Machine-learning estimates (not calculations):

## V3Sb/H-terminated diamond(111) Schottky contact
ML-r2SCAN with HSE06 band edges results
remark: this method failed a lab check
n-type Schottky barrier: 4.84 eV

## Hf2Au/Si(100) Schottky contact, with Ga segregated at the interface
ML-r2SCAN with HSE06 band edges results
remark: this method failed a lab check
n-type Schottky barrier: 0.33 eV